NiSi₂(111)/single-layer GaS contact by ML-r2SCAN+rVV10 with HSE06 band edges (remark: this method failed a lab check) → Ec − EF at the interface 0.97 eV
NiTe₂/single-layer MoTe₂ contact by ML-r2SCAN+rVV10 with HSE06 band edges (remark: this method failed a lab check) → Ec − EF at the interface 0.74 eV
NbN(100)/single-layer MoSi₂N₄ contact by ML-r2SCAN+rVV10 with HSE06 band edges (remark: this method failed a lab check) → Ec − EF at the interface -0.15 eV
Td-WTe₂/single-layer PbI₂ contact by ML-r2SCAN+rVV10 with HSE06 band edges (remark: this method failed a lab check) → Ec − EF at the interface 0.41 eV
NiTe₂/single-layer BiOBr contact by ML-r2SCAN+rVV10 with HSE06 band edges (remark: this method failed a lab check) → Ec − EF at the interface -0.15 eV
monolayer MoSi2N4 on Sb(0001) by ML-r2SCAN+rVV10 with HSE06 band edges (remark: this method failed a lab check) → Ec − EF at the interface 0.59 eV
Rh(111)/single-layer PtSe₂ contact by ML-r2SCAN+rVV10 with HSE06 band edges (remark: this method failed a lab check) → Ec − EF at the interface 1.17 eV
ZrC(100)/single-layer SnO contact by ML-r2SCAN+rVV10 with HSE06 band edges (remark: this method failed a lab check) → Ec − EF at the interface 1.81 eV
Pd(111)/single-layer GeS contact by ML-r2SCAN+rVV10 with HSE06 band edges (remark: this method failed a lab check) → Ec − EF at the interface 1.07 eV
NiTe₂/single-layer ZrNCl contact by ML-r2SCAN+rVV10 with HSE06 band edges (remark: this method failed a lab check) → Ec − EF at the interface 0.25 eV
Pt(100)/single-layer HfSe₂ contact by ML-r2SCAN+rVV10 with HSE06 band edges (remark: this method failed a lab check) → Ec − EF at the interface 0.49 eV
In(101)/single-layer ZrS₂ contact by ML-r2SCAN+rVV10 with HSE06 band edges (remark: this method failed a lab check) → Ec − EF at the interface 0.28 eV
Td-WTe₂/single-layer WSSe (S side down) contact by ML-r2SCAN+rVV10 with HSE06 band edges (remark: this method failed a lab check) → Ec − EF at the interface 0.59 eV
HfTe₂/single-layer InSe contact by ML-r2SCAN+rVV10 with HSE06 band edges (remark: this method failed a lab check) → Ec − EF at the interface 0.81 eV
W(110)/single-layer PdSe₂ contact by ML-r2SCAN+rVV10 with HSE06 band edges (remark: this method failed a lab check) → Ec − EF at the interface 1.14 eV
Cd(10-10)/single-layer BiOI contact by ML-r2SCAN+rVV10 with HSE06 band edges (remark: this method failed a lab check) → Ec − EF at the interface -0.42 eV
monolayer Sb2Te3 on Mg(10-10) by ML-r2SCAN+rVV10 with HSE06 band edges (remark: this method failed a lab check) → Ec − EF at the interface -0.43 eV
Os(0001)/single-layer PtSe₂ contact by ML-r2SCAN+rVV10 with HSE06 band edges (remark: this method failed a lab check) → Ec − EF at the interface 1.14 eV
TaC(100)/single-layer PtTe₂ contact by ML-r2SCAN+rVV10 with HSE06 band edges (remark: this method failed a lab check) → Ec − EF at the interface 0.53 eV
monolayer PdSe2 on PtTe by ML-r2SCAN+rVV10 with HSE06 band edges (remark: this method failed a lab check) → Ec − EF at the interface 1.10 eV
Pb(100)/single-layer SnSe₂ contact by ML-r2SCAN+rVV10 with HSE06 band edges (remark: this method failed a lab check) → Ec − EF at the interface 0.06 eV
monolayer WSe2 on Ag(111) by ML-r2SCAN+rVV10 with HSE06 band edges (remark: this method failed a lab check) → Ec − EF at the interface 0.53 eV
Mg(0001)/single-layer BiOCl contact by ML-r2SCAN+rVV10 with HSE06 band edges (remark: this method failed a lab check) → Ec − EF at the interface -0.46 eV
TaN(100)/single-layer MoSi₂N₄ contact by ML-r2SCAN+rVV10 with HSE06 band edges (remark: this method failed a lab check) → Ec − EF at the interface -0.15 eV
Cu(110)/single-layer MoS₂ contact by ML-r2SCAN+rVV10 with HSE06 band edges (remark: this method failed a lab check) → Ec − EF at the interface 0.49 eV
Zr(10-10)/single-layer MoTe₂ contact by ML-r2SCAN+rVV10 with HSE06 band edges (remark: this method failed a lab check) → Ec − EF at the interface 0.71 eV
Au(111)/single-layer WSi₂N₄ contact by ML-r2SCAN+rVV10 with HSE06 band edges (remark: this method failed a lab check) → Ec − EF at the interface 1.56 eV
Cr(110)/single-layer SnSe contact by ML-r2SCAN+rVV10 with HSE06 band edges (remark: this method failed a lab check) → Ec − EF at the interface 0.78 eV
Rh(110)/single-layer HfS₂ contact by ML-r2SCAN+rVV10 with HSE06 band edges (remark: this method failed a lab check) → Ec − EF at the interface 0.57 eV
monolayer phosphorene on Ti3C2Cl2 by ML-r2SCAN+rVV10 with HSE06 band edges (remark: this method failed a lab check) → Ec − EF at the interface 0.72 eV